Output of a DFT surrogate for possibly hypothetical materials.

We ran ML-r2SCAN with HSE06 band edges on the PtSn2/SiGe (110) interface (remark: this method failed a lab check) and found that its electron injection barrier is 0.83 eV.
When Zr2Ag on AlN(0001) is calculated with ML-r2SCAN with HSE06 band edges (remark: this method failed a lab check), the electron injection barrier is 2.80 eV.